A fitted model's guesses for known or invented materials (not simulated directly).

When the (130) surface of MoGaCu2 in Cmcm is calculated with ML-RPBE, the nitrogen adsorption energy calculated with the RPBE functional is -0.62 eV.
When the (102) surface of MoAgZn2 in P4/mmm is calculated with ML-r2SCAN meta-GGA, the H adsorption energy (r2SCAN) is -0.77 eV.
We ran an ML model of the study of adsorption in HSE06+D4 (starting from r2SCAN+rVV10's structures) on the (115) surface of Pt15AlZn4 in P4/mmm and found that its HSE06-D4 Ead of S is -1.92 eV.
We ran ML-RPBE on the (10-11) surface of Sc4C2BiP in P-6m2 and found that its hydrogen adsorption energy calculated with the RPBE functional is -0.68 eV.
We ran ML-RPBE on the (102) surface plane of CdBeSi2As4 in I-42m and found that its sulfur adsorption energy calculated with the RPBE functional is -0.51 eV.
We ran ML-r2SCAN meta-GGA on the (31-1) surface plane of Zr2Sc2N3 in C2/m and found that its F adsorption energy (r2SCAN) is -2.84 eV.
When the (130) surface plane of InCo2La2 in Cmmm is calculated with ML-r2SCAN meta-GGA, the *OOH adsorption energy ΔE from r2SCAN is 1.59 eV.
When the (001) surface of Ag5ReSi12 in Cmme is calculated with ML-RPBE, the OOH adsorption energy (RPBE) is 3.63 eV.
We ran an ML model of the study of adsorption in HSE06 (starting from r2SCAN's structures) on the (101) surface plane of Te3Co in P42/mmc and found that its HSE06-calculated hydrogen adsorption energy ΔE_H is 0.07 eV.
When the (100) surface plane of Nb4NiS8 in Pbcn is calculated with ML-r2SCAN meta-GGA, the *OH adsorption energy ΔE from r2SCAN is 0.01 eV.
We ran an ML model of the study of adsorption in HSE06 (starting from r2SCAN's structures) on the (010) surface plane of VCuK2Se2S2 in Fdd2 and found that its ΔE_ads(OH) at the HSE06 level is 0.97 eV.
When the (010) surface plane of Al3Ho2 in Cmce is calculated with an ML model of the study of adsorption in HSE06 (starting from r2SCAN's structures), the HSE06-calculated hydrogen adsorption energy ΔE_H is -0.54 eV.
We ran ML-r2SCAN meta-GGA on the (210) surface of HfPdTi in Pnma and found that its F adsorption energy (r2SCAN) is -2.75 eV.
When the (001) surface plane of VScSb in I4/mmm is calculated with ML-RPBE, the sulfur adsorption energy calculated with the RPBE functional is -1.27 eV.
When the (0001) surface plane of AgTa2C in P63/mmc is calculated with an ML model of the study of adsorption in HSE06 (starting from r2SCAN's structures), the HSE06-calculated hydrogen adsorption energy ΔE_H is -1.18 eV.
We ran an ML model of the study of adsorption in HSE06 (starting from r2SCAN+rVV10's structures) on the (11-2) surface plane of Ag9Ba12Te2P in Pm and found that its HSE06-calculated hydrogen adsorption energy ΔE_H is -0.54 eV.